# Surrogate-model predictions (not calculations)

Calculations on Mg incorporated on the Ga sublattice in GaP in F4̄3m with ML-HSE06 (remark: further charges may be stable) yield an acceptor ionization energy (-/0) of 0.0 eV.
With ML-HSE06, we obtain for Fe incorporated on the Sb sublattice in SbO(AsO₄) in P2₁2₁2₁ (remark: further charges may be stable) an acceptor ionization energy (-/0) of 1.6 eV.
With ML-DD-RSH-CAM, we obtain for Si incorporated on the As sublattice in Li₂Hf₂BAsO₉ in C2 (remark: further charges may be stable) an acceptor ionization energy (-/0) of 2.2 eV.
With ML-DD-RSH-CAM, we obtain for antisite Cu on the Zn sublattice in Cu₂ZnSnS₄ in I4̄2m (remark: further charges may be stable) an acceptor ionization energy (-/0) of 0.8 eV.
Calculations on a Th monovacancy in RbAuThTe₃ in Cmcm with ML-HSE06 (remark: further charges may be stable) yield an acceptor ionization energy (-/0) of 0.4 eV.
With ML-r2SCAN with HSE06 band edges, we obtain for Al incorporated on the Zr sublattice in MgZrN₂ in I4₁/amd (remark: further charges may be stable) an acceptor ionization energy (-/0) of 0.0 eV.
With ML-r2SCAN+rVV10 with HSE06 band edges, we obtain for F on Se's site in AgMg2InSe4 in Cm (remark: further charges may be stable) an acceptor ionization energy (-/0) of 0.9 eV.
With ML-r2SCAN with HSE06 band edges, we obtain for S incorporated on the F sublattice in BaZn(BO₃)F in P6̄ (remark: further charges may be stable) an acceptor ionization energy (-/0) of 2.1 eV.
With ML-r2SCAN with HSE06 band edges, we obtain for antisite Mo on the Zr sublattice in Zr₂MoO₄(VO₄)₂ in Pbcn (remark: further charges may be stable) an acceptor ionization energy (-/0) of 3.6 eV.
With ML-HSE06, we obtain for Cl on O's site in BaMg2(PO4)2 in P21/c (remark: further charges may be stable) an acceptor ionization energy (-/0) of 4.4 eV.
With ML-HSE06, we obtain for N incorporated on the O sublattice in HfO₂ in Pbca (remark: further charges may be stable) an acceptor ionization energy (-/0) of 2.3 eV.
Calculations on N on O's site in BaGeSi3O9 in P-6c2 with ML-DD-RSH-CAM (remark: further charges may be stable) yield an acceptor ionization energy (-/0) of 4.1 eV.
With ML-r2SCAN with HSE06 band edges, we obtain for Li incorporated on the Ca sublattice in CaGeO₃ in Pnma (remark: further charges may be stable) an acceptor ionization energy (-/0) of 1.0 eV.
Calculations on antisite As on the P sublattice in ordered CdAs₀.₅P₀.₅ in P2₁2₁2₁ with ML-r2SCAN with HSE06 band edges (remark: further charges may be stable) yield an acceptor ionization energy (-/0) of 1.1 eV.
Calculations on O incorporated on the Te sublattice in SbSiTe₃ in R3̄ with ML-r2SCAN+rVV10 with HSE06 band edges (remark: further charges may be stable) yield an acceptor ionization energy (-/0) of 0.7 eV.
With ML-DD-RSH-CAM, we obtain for C on O's site in Tl3POS3 in P63 (remark: further charges may be stable) an acceptor ionization energy (-/0) of 1.5 eV.
Calculations on C incorporated on the O sublattice in Ca₂Ta₂O₇ in C2/m with ML-r2SCAN with HSE06 band edges (remark: further charges may be stable) yield an acceptor ionization energy (-/0) of 3.3 eV.
With ML-DD-RSH-CAM, we obtain for interstitial Ge in Sr₂GeSe₄ in Pnma (remark: further charges may be stable) an acceptor ionization energy (-/0) of 2.8 eV.
Calculations on Sb incorporated on the Te sublattice in Al₂Te₅ in C2/m with ML-DD-RSH-CAM (remark: further charges may be stable) yield an acceptor ionization energy (-/0) of 0.8 eV.
With ML-DD-RSH-CAM, we obtain for Ca on Rb's site in Rb3KMo2O8 in P-3m1 (remark: further charges may be stable) an acceptor ionization energy (-/0) of 7.9 eV.
Calculations on Li on Ca's site in Ca2ScSbO6 in P21/c with ML-DD-RSH-CAM (remark: further charges may be stable) yield an acceptor ionization energy (-/0) of 2.0 eV.
With ML-r2SCAN with HSE06 band edges, we obtain for N incorporated on the Se sublattice in KIn(SeO₃)₂ in Pnma (remark: further charges may be stable) an acceptor ionization energy (-/0) of 2.4 eV.
With ML-HSE06, we obtain for N incorporated on the O sublattice in GaVO₄ in Cmcm (remark: further charges may be stable) an acceptor ionization energy (-/0) of 2.3 eV.
Calculations on an O monovacancy in Y₂Zr₂O₇ in P1 with ML-HSE06 (remark: further charges may be stable) yield an acceptor ionization energy (-/0) of 4.9 eV.